Values estimated by a neural network (not calculations):

K$_{2}$PbMgSn$_{2}$O$_{8}$ [P4$_{3}$2$_{1}$2]; ML-r2SCAN meta-GGA; formation energy: -1.83 eV per atom
Sr$_{2}$Ca$_{2}$Mg$_{3}$InGa [P1]; ML-r2SCAN meta-GGA; formation energy: -0.25 eV per atom
Ca8La7Co8Ge6 [I-4]; ML-r2SCAN meta-GGA; formation energy: -0.33 eV per atom
Sr3Be2Zn3Cu2O10 [P21/c]; ML-r2SCANh; formation energy: -2.18 eV per atom